Estimated by a model fitted to DFT

Within estimated HSE06, an interstitial Mn atom in the first coordination shell of the Mg-on-Zr substitution in monoclinic ZrO2 is found to have a charge-conserving binding energy for Mg_Zr(-2) + Mn_i(+4) → Mg_Zr–Mn_i(+2) of 2.88 eV. Within ML-estimated HSE06, Y on the C sublattice immediately neighbouring substitutional Ti on the Si site in 4H-SiC (space group P63mc) is found to have a pair binding energy at total charge +1 of 1.2 eV. The N-on-O substitution as a nearest neighbour of the Sc_Hf substitutional defect in polar orthorhombic HfO2 was studied in ML-predicted HSE06, where its binding energy (positive if they attract) (N_O(+5) + Sc_Hf(-1) → N_O–Sc_Hf(+4)) equals 1.57 eV. Within surrogate HSE06, Te at a Si site next to a Cu interstitial in silicon is found to have a pair binding energy (Te_Si(0) + Cu_i(0) → Te_Si–Cu_i(0)) of 0.61 eV. The Fe_Al-Li_Al complex in alpha-Al2O3 (space group R-3c) was studied in surrogate HSE06, where its charge-conserving binding energy for Fe_Al(0) + Li_Al(-2) → Fe_Al–Li_Al(-2) equals 0.26 eV. The Sc-on-Ga substitution with the Nb_Ga substitutional defect as its nearest neighbour in crystalline InGaZnO4, with Ga and Zn ordered in rows was studied in ML-estimated HSE06, where its binding energy, neutral complex from neutral partners equals 0.17 eV. A nearest-neighbor pair of carbon substituting for hafnium and beryllium in place of one hafnium atom in HfZrO4 (space group Pc) (an ordered alloy) was studied in ML-predicted HSE06, where its neutral-state association energy equals 1.5 eV. The Cl_i defect paired with the Mg-on-Ga substitution at nearest-neighbour distance in wurtzite GaN was studied in ML-estimated HSE06, where its reaction energy gain for Mg_Ga(-1) + Cl_i(+1) → Mg_Ga–Cl_i(0) equals 1.13 eV. A complex of La at a site normally held by Al and the Al monovacancy at nearest-neighbour separation in wurtzite AlN was studied in ML-predicted HSE06, where its binding energy for La_Al(0) + v_Al(-2) → La_Al–v_Al(-2) equals 0.95 eV. Within surrogate HSE06, the B_Ge-Zn_Ge pair in germanium is found to have a pair binding energy for a Fermi level at the valence band's top of -0.6 eV. The Y_Si substitutional defect as a nearest neighbour of B substituting for Si in α-quartz SiO2 was studied in ML-estimated HSE06, where its binding energy, neutral complex from neutral partners equals 1.8 eV. Within ML-estimated HSE06, the W-on-Ga substitution directly beside substitutional Ta on the Ga site in β-Ga2O3 is found to have a binding energy (positive if they attract) (between neutral defects) of 0.22 eV. The 1NN complex of the Ni_i defect with Mg at a site normally held by C in cubic diamond (C) was studied in surrogate HSE06, where its neutral binding energy equals 4.33 eV. The nearest-neighbour configuration of Te on the O sublattice and Fe occupying one Ge site in quartz-type GeO2 was studied in surrogate HSE06, where its complex binding energy, Fe_Ge(0) + Te_O(+2) → Fe_Ge–Te_O(+2) equals 2.17 eV. Within surrogate HSE06, substitutional Zr on the Zn site in the first coordination shell of an extra Li atom between lattice sites in wurtzite ZnO is found to have a charge-conserving binding energy for Zr_Zn(+2) + Li_i(+1) → Zr_Zn–Li_i(+3) of -0.95 eV.